Machine-learning estimates, not calculations

crystal & space group & system & functional & pair binding energy (> 0 is attractive) for neutral pair from neutral constituents [eV] \\
\hline
monoclinic hafnium oxide & No. 14 & copper–barium complex (Cu$_\text{Hf}$–Ba$_\text{Hf}$) & ML-estimated HSE06 hybrid DFT & 1.88 \\